# Predictions of a model fitted to DFT for known or invented materials (not simulated directly)

| Crystal | Method | Remark | Ideal work of separation (W_sep) [J m⁻²] |
|---|---|---|---|
| film of TaIr3(111) [Pm-3m] on LaS(100) [Fm-3m] | ML-r²SCAN+rVV10 | this method failed a lab check | 2.5 |
| film of Sb(0001) [R-3m] on BiTaO4(100) [Pnna], coincidence cell 2 | ML-r²SCAN+rVV10 | this method failed a lab check | 0.3 |
| Fm-3m SrSe(100) on I4/mmm WSi2(110) | ML-r²SCAN+rVV10 | this method failed a lab check | 0.9 |
| film of Sc4C3(110) [I-43d] on LaYO3(100) [Pnma] | ML-r²SCAN+rVV10 | this method failed a lab check | 2.1 |
| film of AuZn(100) [Pm-3m] on HfSe2(0001) [P-3m1] | ML-r²SCAN+rVV10 | this method failed a lab check | 0.8 |
| film of LaS(100) [Fm-3m] on WS2(0001) [P63/mmc] | ML-r²SCAN+rVV10 | this method failed a lab check | 0.8 |
| Fm-3m CdF2(110) on Fm-3m K2PtCl6(100) | ML-r²SCAN+rVV10 | this method failed a lab check | 0.4 |
| film of CaMg2Sb2(0001) [P-3m1] on TiAl3(112) [I4/mmm] | ML-r²SCAN+rVV10 | this method failed a lab check | 1.3 |
| film of RuAl(110) [Pm-3m] on AgGaS2(101) [I-42d] | ML-r²SCAN+rVV10 | this method failed a lab check | 1.9 |
| film of RbI(110) [Fm-3m] on Ag2BaGeS4(001) [I-42m] | ML-r²SCAN+rVV10 | this method failed a lab check | 0.3 |
| film of Mo2C(010) [Pbcn] on Ba2PbO4(001) [I4/mmm] | ML-r²SCAN+rVV10 | this method failed a lab check | 2.6 |
| film of Ta5Si3(110) [I4/mcm] on NbO(100) [Pm-3m] | ML-r²SCAN+rVV10 | this method failed a lab check | 4.3 |